In place of calculations or measurements, all entries below give a machine-learned model's estimate of what the named method would yield. Some random noise has been added.

With exchange and correlation described by ML-HSE, the binding energy (positive if they attract) (between neutral defects) for the Mn-Ta pair (Mn_{i}–Ta_{i}) in zinc blende ZnSe is about 2.7 eV.
The ML-HSE value of the binding energy (positive if they attract) (between neutral defects) for the Pt(Ca)-N(i) associate in CaF2 (Fm-3m, #225) is 7.1 eV.
For a system consisting of an O–P defect pair (Oᵢ–P_O) in monoclinic Ga₂O₃, the ML-HSE pairing energy (neutral pair from neutral constituents, positive = bound) is 2.6 eV.
The short answer is that the ML-HSE E_b (neutral pair from neutral constituents, energy cost of separating the pair) for As_O–Ag_Cu in cuprite Cu2O is about -0.2 eV.
ML-HSE predicts the binding energy (positive = bound) for neutral defects for the vacancy–Au complex (V_Si–Au_Si) in N2OSi2 (Cmc21) to be 3.9 eV.
The ML-HSE value of the pair binding energy (neutral defects, isolated defects minus complex) for a nearest-neighbor Cl_i–Bi_O pair in rutile O2Ti is 3.90 eV.
Result for Ca on Al's site next to Sb on N's site in wurtzite AlN (P63mc), ML-HSE level, pairing energy for neutral defects (energy cost of separating the pair): about 0.5 eV.
With exchange and correlation described by ML-HSE, the pairing energy (neutral defects, energy cost of separating the pair) for the Be–Pt complex (Be_{Ca}–Pt_{Ca}) in cubic calcium difluoride is about 1.16 eV.
For reference, the ML-HSE binding energy (isolated defects minus complex) for neutral pair from neutral constituents for Ti on Ga's site next to interstitial H in zinc-blende GaAs (F-43m) is 1.25 eV.
When V_As-Ru_i in CuAu-I ordered In0.5Ga0.5As (P-4m2, ordered alloy) is treated with ML-HSE, the binding energy (energy released on pairing) for neutral pair from neutral constituents is 2.16 eV.
For the Fe interstitial paired with the S interstitial (Fe<sub>i</sub>–S<sub>i</sub>) in monoclinic gallium(III) oxide, we find the ML-HSE binding energy (positive if they attract) (between neutral defects) to be 3.4 eV.
Property: binding energy Eb for neutral pair from neutral constituents (isolated defects minus complex); system: a Pd substitutional on La paired with a Na substitutional on La (Pd_La–Na_La) in hexagonal lanthanum(III) oxide; ML-HSE value: about -0.59 eV.
